About these data: all values are estimated by a machine-learned model of the named method and are neither calculated nor measured. Some random noise has been added.

The estimated r²SCAN value of the segregation energy (best interface site versus semiconductor bulk, negative values favour pile-up) for a substitutional Si atom in the interfacial region of Pd2Si/Ge (111) (remark: an idealized interface) is 0.13 eV.
Note that the estimated r²SCAN energy of segregation (dopant at the optimal interface site minus dopant in the semiconductor) for one S atom in an interstitial position at the interface of Ge (100) with an overlayer of GdSi2 (remark: an idealized interface) is -4.30 eV.
Estimated r²SCAN predicts the relaxed interfacial work of separation for an overlayer of Al3Sc (111) on C54-structured TiSi2 (111) with 0.20 ML of Cr at the buried interface (remark: not checked against measurements) to be 2.4 J/m².
We consider a single C3GaV defect in α-germanium (remark: all defects neutral), for which the estimated HSE06 overall binding energy is 1.4 eV.
Density functional theory with estimated HSE06 puts the interstitial binding energy (relative to the existing neutral cluster and a distant neutral interstitial, positive if bound) for an extra S atom between lattice sites bound to a cluster of four Te substituted next to a vacancy in Si at 0.47 eV.
Method: estimated r²SCAN; property: segregation energy (negative when the best interface site is more stable than a site inside the semiconductor); structure: an interstitial F atom at the interface of V3Pd on Si (111) (remark: an idealized interface); value: -2.2 eV.
